Within ML-r2SCAN, Rh$_2$TaZn (space group I4/mmm, no. 139) is found to have a bulk modulus B of 240 GPa.
Y2AgS (space group I4/mmm) was studied in ML-r2SCAN+rVV10, where its bulk modulus B equals 81 GPa.
Ti$_3$Mo$_5$Pt$_2$ (space group P4/mmm, no. 123) was studied in ML-r2SCAN, where its bulk modulus B equals 227 GPa.
Within ML-r2SCAN, Hf$_{12}$GaSi$_7$B$_2$ (space group Cmcm, no. 63) is found to have a bulk modulus B of 154 GPa.
Within ML-r2SCAN+U, Ti$_2$HfSe$_6$ (space group P$\bar{3}$m1, no. 164) is found to have a bulk modulus B of 28.6 GPa.
Ba2Te (space group P-1) was studied in ML-r2SCAN+D4, where its bulk modulus B equals 16.1 GPa.
AcAu$_2$Sb (space group Pmma, no. 51) was studied in ML-r2SCAN, where its bulk modulus B equals 75 GPa.
Within ML-r2SCAN, Mg5Y7 (space group R-3m) is found to have a bulk modulus B of 39.9 GPa.